Estimates, from a fitted model

ML-estimated volume per atom [Å³]:
orthorhombic CGa2Ni [#55]: 12.24
K2Nb2TeH10O14: 11.45
Ba3N3I2: 29.5
Al2SrSiH4O8: 9.35
Ba2NiB2O6: 12.83
Na2CuC3BrO3: 16.22
scandium monochloride (ScCl): 22.9
YbP3H5NO10: 11.03
Ga2CuBiSe2: 24.3
Ca3ZnRhO6: 12.09
SiRu2C5Cl6O5: 21.9
Cd2P2.97N0.03I: 24.0
Rb2SrO2 (rubidium strontium oxide): 22.4
C2ZrF2S2O6: 15.50
In4La5Br4 (indium lanthanum bromide): 30.1
As5Mn3S10: 22.0
AgCo2O2 (silver cobalt oxide): 11.48
Ag-Zn-Cu compound Ag0.2ZnCu0.8: 13.44
Ca3AlRhO6: 11.63
Y-Al-Ir compound YAl4Ir2: 16.62
Cs3AgNb2Se12 (cesium silver niobium selenide): 31.6
hexagonal Hg7H12Cl2 [#174]: 15.75
TbCo1.8Pd0.2Ge2: 16.19
hexagonal Bi2Cu2Au2S3Cl8 [#176]: 24.5
Ta-Mo compound TaMo: 16.64
Sr2FeO2: 17.73
Na15Cd2Sn5As13 (sodium cadmium tin arsenide): 25.8
Ag3H3O3F4: 11.74
K3AlO3: 17.46
Fe3RbH2O5F2: 12.26
GeZnO3 [R-3]: 10.01
Cr5HfP3 (chromium hafnium phosphide): 12.94